Learned estimates of DFT results for known or invented materials:

At the ML-r2SCAN level, VSi2 on 3C-SiC(110) shows an interfacial energy per unit area (γ_int) of 2.85 J/m^2.